CoBr3 homobilayer; ML-r2SCAN+rVV10 (remark: this method failed a lab check); interlayer separation energy: 0.224 J m-2
NbTe2Cl2 homobilayer; ML-r2SCAN+rVV10 (remark: this method failed a lab check); interlayer separation energy: 0.247 J m-2
bilayer Ta2NiSe6; ML-r2SCAN+rVV10 (remark: this method failed a lab check); interlayer separation energy: 0.336 J m-2
bilayer Ni5CrI2; ML-r2SCAN+rVV10 (remark: this method failed a lab check); interlayer separation energy: 0.350 J m-2
Fe2SbTe2 homobilayer; ML-r2SCAN+rVV10 (remark: this method failed a lab check); interlayer separation energy: 0.382 J m-2
bilayer ZrTiSe4; ML-r2SCAN+rVV10 (remark: this method failed a lab check); interlayer separation energy: 0.310 J m-2
WAg2Se4 homobilayer; ML-r2SCAN+rVV10 (remark: this method failed a lab check); interlayer separation energy: 0.280 J m-2
GeS homobilayer; ML-r2SCAN+rVV10 (remark: this method failed a lab check); interlayer separation energy: 0.461 J m-2
Nb3I8 homobilayer; ML-r2SCAN+rVV10 (remark: this method failed a lab check); interlayer separation energy: 0.246 J m-2
AsTeO4(OF) homobilayer; ML-r2SCAN+rVV10 (remark: this method failed a lab check); interlayer separation energy: 0.448 J m-2
LaI2 homobilayer; ML-r2SCAN+rVV10 (remark: this method failed a lab check); interlayer separation energy: 0.211 J m-2
HfBr2 homobilayer; ML-r2SCAN+rVV10 (remark: this method failed a lab check); interlayer separation energy: 0.255 J m-2
bilayer Nb2CSe2; ML-r2SCAN+rVV10 (remark: this method failed a lab check); interlayer separation energy: 0.386 J m-2
CaPS3 homobilayer; ML-r2SCAN+rVV10 (remark: this method failed a lab check); interlayer separation energy: 0.203 J m-2
Ag2MoS4 homobilayer; ML-r2SCAN+rVV10 (remark: this method failed a lab check); interlayer separation energy: 0.244 J m-2
VI2 homobilayer; ML-r2SCAN+rVV10 (remark: this method failed a lab check); interlayer separation energy: 0.206 J m-2